rhombohedral MoS₂(0001) grown on orthorhombic Si₂N₂O(010) / ML-r²SCAN+rVV10 with HSE06 band edges / valence offset (film less substrate) 1.36 eV